Machine-learning estimates, not calculations

surrogate r²SCAN+rVV10 predicts that P6/mmm YSi2(10-10) on Pm-3n Mo3Ga(110) has a work of separation of 4.65 J/m².
surrogate r²SCAN+rVV10 predicts that trigonal titanium ditelluride (0001) grown on tetragonal dinickel boride (101) has a work of separation of 1.45 J/m².
surrogate r²SCAN+rVV10 predicts that rhombohedral PdCoO2 (01-15) grown on AlB2-type ytterbium disilicide (11-20) has a work of separation of 3.12 J/m².
surrogate r²SCAN+rVV10 gives D03-ordered triiron aluminide (110) grown on orthorhombic calcium stannate (001) (remark: this method failed a lab check: work of separation) a work of separation of 2.94 J/m².
surrogate r²SCAN+rVV10 predicts that B2 NdCd (111) grown on cubic hafnium oxide (111) (remark: this method failed a lab check: work of separation) has a work of separation of 1.27 J/m².
surrogate r²SCAN+rVV10 gives cubic zinc telluride (100) grown on cubic rubidium fluoride (100) a work of separation of 0.37 J/m².
surrogate r²SCAN+rVV10 predicts that tetragonal Nb4N5 (001) grown on ε-ZnO2H2 (001) (remark: this method failed a lab check: work of separation) has a work of separation of 1.57 J/m².
surrogate r²SCAN+rVV10 predicts that orthorhombic germanium difluoride (011) grown on B3 aluminum antimonide (110) has a work of separation of 0.42 J/m².
surrogate r²SCAN+rVV10 gives hexagonal terbium (10-11) grown on Fe2P-type palladium silicide (10-10) a work of separation of 3.73 J/m².
surrogate r²SCAN+rVV10 predicts that hexagonal tungsten disulfide (0001) grown on cubic silver bromide (100) has a work of separation of 0.36 J/m².
surrogate r²SCAN+rVV10 predicts that tetragonal dimolybdenum boride (001) grown on hexagonal tungsten carbide (10-10) has a work of separation of 6.21 J/m².
surrogate r²SCAN+rVV10 predicts that pyrochlore bismuth iridate (100) grown on tetragonal molybdenum disilicide (001) has a work of separation of 2.58 J/m².
surrogate r²SCAN+rVV10 gives fcc copper (111) grown on tetragonal praseodymium oxytelluride (101) (remark: this method failed a lab check: work of separation) a work of separation of 0.93 J/m².
surrogate r²SCAN+rVV10 gives a potassium (110) coating on titanium disilicide (010) (C49 type) (remark: this method has passed no lab check, and failed one on pairs that react) a work of separation of 0.97 J/m².
surrogate r²SCAN+rVV10 gives a niobium (110) coating on monoclinic tungsten trioxide-type tungsten trioxide (010) (remark: this method failed a lab check: a work of adhesion's change between two substrates) a work of separation of 2.61 J/m².
surrogate r²SCAN+rVV10 gives rhombohedral RbErO2 (10-14) grown on monoclinic PbTi3O7 (100) a work of separation of 0.96 J/m².
surrogate r²SCAN+rVV10 predicts that cubic Mo3Ga (111) grown on cubic Sr3SnO (100) has a work of separation of 2.25 J/m².
surrogate r²SCAN+rVV10 predicts that cubic yttrium dihydride (110) grown on orthorhombic ruthenium diarsenide (001) (remark: this method failed a lab check: work of separation) has a work of separation of 2.72 J/m².
surrogate r²SCAN+rVV10 predicts that hexagonal ruthenium (10-10) grown on hexagonal dihafnium sulfide (0001) has a work of separation of 5.5 J/m².
surrogate r²SCAN+rVV10 predicts that face-centered cubic platinum (100) grown on tetragonal PZT 50/50 (110) [perovskite (100)] (remark: this method failed a lab check: work of separation) has a work of separation of 1.58 J/m².
surrogate r²SCAN+rVV10 gives P63/mmc Ti(0001) on Fd-3m MgCu2(100) a work of separation of 3.41 J/m².
surrogate r²SCAN+rVV10 gives orthorhombic Ti6Ge5 (010) grown on hexagonal Hf5Si3 (10-10) a work of separation of 4.62 J/m².
surrogate r²SCAN+rVV10 gives cubic zirconium carbide (100) grown on hexagonal technetium (0001) a work of separation of 3.39 J/m².
surrogate r²SCAN+rVV10 predicts that hexagonal zirconium (0001) grown on monoclinic cobalt monogermanide (110) has a work of separation of 4.15 J/m².
surrogate r²SCAN+rVV10 predicts that orthorhombic beryllium silicon nitride (010) grown on α-B6O (10-11) has a work of separation of 2.78 J/m².
surrogate r²SCAN+rVV10 predicts that Pm-3m YbIn(111) on Fm-3m TaC(100) has a work of separation of 1.81 J/m².
surrogate r²SCAN+rVV10 predicts that P6322 Ni3N(10-11) on Pnma IrGe(011) has a work of separation of 3.75 J/m².
surrogate r²SCAN+rVV10 gives Im-3 IrP3(100) on Pnma CaSnO3(010) a work of separation of 1.38 J/m².
surrogate r²SCAN+rVV10 predicts that rhombohedral lanthanum aluminate (10-14) grown on orthorhombic yttrium orthoferrite (100) has a work of separation of 3.79 J/m².
surrogate r²SCAN+rVV10 predicts that hexagonal SrAg5 (0001) grown on orthorhombic trinickel boride (010) has a work of separation of 2.84 J/m².
surrogate r²SCAN+rVV10 gives Pm-3n Nb3Pt(111) on P63/mmc AuSn(0001) a work of separation of 3.73 J/m².
surrogate r²SCAN+rVV10 gives orthorhombic perovskite yttrium scandate (100) grown on tetragonal bismuth oxyfluoride (001) a work of separation of 1.11 J/m².